Machine-learning estimates, not calculations

CuAu-I ordered In$_{0.5}$Ga$_{0.5}$As, P–Be defect pair (P$_{\mathrm{As}}$–Be$_{\mathrm{Ga}}$), an ordered alloy by ML-predicted HSE06 -> E$_{bind}$ (energy cost of separating the pair) for (Be$_{\mathrm{Ga}}$-P$_{\mathrm{As}}$)′ from Be$_{\mathrm{Ga}}$′ + P$_{\mathrm{As}}^{×}$ -0.02 eV
diamond-cubic Ge [Fd-3m], vanadium in an interstitial position adjacent to substitutional Ga by ML-HSE06 -> E$_{bind}$ (energy cost of separating the pair) for Fermi level at the conduction band minimum 0.43 eV
2H-WSe2 [P63/mmc], Al on W's site next to P on Se's site by ML-predicted HSE06 (remark: shallow levels aren't counted) -> (−/2−) defect level above the top of the valence band 0.79 eV
cubic CaF$_2$ [Fm-3m], Cu–In defect pair (Cu$_{\mathrm{i}}$–In$_{\mathrm{Ca}}$) by ML-HSE06 -> E$_{bind}$ (energy cost of separating the pair) for neutral defects 1.81 eV
wurtzite ZnO [P63mc], Si on O's site next to interstitial H by surrogate HSE06 -> E$_{bind}$ (energy cost of separating the pair) for Fermi level at the conduction band minimum 0.43 eV
beta-Ga$_2$O$_3$ [C2/m], Mn–vacancy defect pair (Mn$_{\mathrm{i}}$–Vac$_{\mathrm{O}}$) by estimated HSE06 -> E$_{bind}$ (energy cost of separating the pair) for (Vac$_{\mathrm{O}}$-Mn$_{\mathrm{i}}$)$^{×}$ from Vac$_{\mathrm{O}}^{×}$ + Mn$_{\mathrm{i}}^{×}$ 0.59 eV
monoclinic HfO$_2$ [P2$_1$/c], Cu–vacancy defect pair (Cu$_{\mathrm{i}}$–Vac$_{\mathrm{O}}$) by ML-HSE06 -> E$_{bind}$ (energy cost of separating the pair) for (Vac$_{\mathrm{O}}$-Cu$_{\mathrm{i}}$)$^{•••}$ from Vac$_{\mathrm{O}}^{••}$ + Cu$_{\mathrm{i}}^{•}$ 0.26 eV
HfZrO4 [Pc], Be on Hf's site next to interstitial Li, an ordered alloy by ML-estimated HSE06 -> E$_{bind}$ (energy cost of separating the pair) for (Be$_{\mathrm{Hf}}$-Li$_{\mathrm{i}}$)$^{••}$ from Be$_{\mathrm{Hf}}^{•}$ + Li$_{\mathrm{i}}^{•}$ 0.98 eV
h-BN, Sn–Ga defect pair (Sn$_{\mathrm{B}}$–Ga$_{\mathrm{N}}$) by estimated HSE06 (remark: shallow levels aren't counted) -> (−/3−) defect level above the top of the valence band 5.49 eV
alpha-Al2O3 [R-3c], Sn on Al's site next to interstitial Cu by ML-estimated HSE06 -> E$_{bind}$ (energy cost of separating the pair) for neutral defects 3.14 eV
4H-SiC, N–Al defect pair (N$_{\mathrm{Si}}$–Al$_{\mathrm{Si}}$) by ML-predicted HSE06 (remark: shallow levels aren't counted) -> (−/2−) defect level above the top of the valence band 2.96 eV
zinc-blende GaSb [F-43m], Y on Ga's site next to a vacancy of Sb by surrogate HSE06 -> E$_{bind}$ (energy cost of separating the pair) for neutral defects 0.81 eV
bixbyite Sc$_2$O$_3$ [Ia-3], interstitial F (F$_{\mathrm{i}}$) diffusion, q = +1 by ML-r2SCAN -> migration barrier 2.19 eV
diamond cubic Si, Si–Cr defect pair (Si$_{\mathrm{i}}$–Cr$_{\mathrm{i}}$) by ML-HSE06 -> E$_{bind}$ (energy cost of separating the pair) for neutral defects 2.28 eV
zinc-blende GaAs [F-43m], interstitial Si (Si$_{\mathrm{i}}$) diffusion, q = +1 by ML-predicted HSE06 -> migration barrier 0.92 eV
wurtzite AlN [P63mc], As on N's site next to B on Al's site by surrogate HSE06 -> E$_{bind}$ (energy cost of separating the pair) for Fermi level at the valence band maximum 1.94 eV